Machine-learning estimates, not calculations

formula; symmetry; case; method; remark; result
wurtzite GaN; -; vacancy-assisted Cl on N sites (with V_N), q = +3; ML-estimated r2SCAN; -; migration barrier 3.86 eV
β-Ga2O3; -; substitutional tantalum on the gallium sublattice paired with an iron interstitial; ML-estimated HSE06; shallow levels aren't counted; +4/+3 thermodynamic level (from VBM) 1.56 eV
cubic GaAs; -; nearest-neighbor pair of a N_i interstitial and an extra, interstitial H atom; surrogate HSE06; -; binding energy (positive if they attract) (H_i(+1) + N_i(-1) → H_i–N_i(0)) 1.93 eV
cubic Y2O3; Ia-3; hafnium at an yttrium site paired with interstitial copper; ML-predicted HSE06; -; binding energy (positive if they attract) (Hf_Y(0) + Cu_i(-1) → Hf_Y–Cu_i(-1)) 0.48 eV
diamond; -; complex of O replacing a C atom and a Be interstitial; ML-predicted HSE06; -; binding energy in the neutral charge state 3.77 eV
germanium; -; Pt at a Ge site next to Zn on the Ge site; estimated HSE06; -; fixed-charge binding energy for Pt_Ge(+1) + Zn_Ge(-2) + h⁺ → Pt_Ge–Zn_Ge(0) 1.03 eV
InGaZnO4; P2/m; Fe interstitial carrying total charge +1, ordered crystalline; estimated r2SCAN; -; energy barrier for diffusion (excluding formation) 0.39 eV
Cu; Fm-3m; Br_Cu–V_Cu pair, fcc; ML-r2SCAN; -; rate-limiting migration barrier 0.78 eV
silicon; -; nearest-neighbor pair of a Li_i interstitial and an extra, interstitial iron atom; ML-predicted HSE06; shallow levels aren't counted; +2/+1 ionization level above the VBM 0.31 eV
rutile SnO2; -; Si on O moving with a neighbouring V_O in the 0 charge state; estimated r2SCAN; -; kinetic barrier to long-range diffusion 2.63 eV
cubic BN; -; nearest-neighbor pair of a Li_i interstitial and Ga replacing a N atom; ML-HSE06; -; pair binding energy at total charge -1 2.65 eV
TiO2; P42/mnm; F migration by the interstitial mechanism, rutile, charge -1; ML-estimated r2SCAN; -; rate-limiting migration barrier 0.61 eV
HfSiO4; I41/amd; Be_Hf-Ni_Si complex; estimated HSE06; -; stabilization energy of the pair in Be_Hf(-2) + Ni_Si(-1) → Be_Hf–Ni_Si(-3) 0.15 eV
wurtzite AlN; P63mc; Zn_Al-Zn_Al complex; surrogate HSE06; -; binding energy (Fermi level at the valence band's top) 0.06 eV
rutile GeO2; -; nearest-neighbor pair of Te on the O site and K substituting for Ge; estimated HSE06; shallow levels aren't counted; ε(+2/+1) referenced to the valence band edge 1.25 eV
LaAlO3; R-3c; migration of interstitial Sr, rhombohedral, charge +2; estimated r2SCAN; -; rate-limiting migration barrier 1.66 eV